Approximate values from a learned model for real and hypothetical materials (not first-principles results).

At the ML-r²SCAN level, Sr<sub>2</sub>RhPd<sub>3</sub>Sb<sub>4</sub> in No. 115 shows a net spin moment of 0.002 μB/atom.
At the ML-r²SCAN level, NbPdNiRh in No. 47 shows a net spin moment of 0.000 μB/atom.
At the ML-HSE level, NaGeNbO<sub>5</sub> in No. 15 shows a net spin moment of 0.000 μB/atom.
At the ML-r²SCAN level, SrGeSe2 in Pm shows a net spin moment of 0.000 μB/atom.
At the ML-r²SCAN level, ZnInGa<sub>2</sub>Si<sub>2</sub> in No. 216 shows a net spin moment of 0.000 μB/atom.
At the ML-r2SCAN+rVV10 level, Ca2PdIn in R3m shows a net spin moment of 0.001 μB/atom.
At the ML-HSEsol level, Zr3BN5 in P2/m shows a net spin moment of 0.000 μB/atom.
According to ML-r²SCAN, RhMgCu<sub>2</sub> in No. 12 has a net spin moment of 0.000 μB/atom.
According to ML-r²SCAN, GdZr<sub>3</sub>Sb<sub>5</sub>Pt<sub>4</sub> in No. 216 has a net spin moment of 0.261 μB/atom.
At the ML-r²SCAN level, Ni3SnS4 in C2 shows a net spin moment of 0.000 μB/atom.
At the ML-r²SCAN level, Ra<sub>4</sub>Sr<sub>2</sub>Ir<sub>3</sub>Ta<sub>3</sub>O<sub>18</sub> in No. 11 shows a net spin moment of 0.000 μB/atom.
According to ML-r2SCAN+rVV10, SiSnS<sub>3</sub> in No. 166 has a net spin moment of 0.000 μB/atom.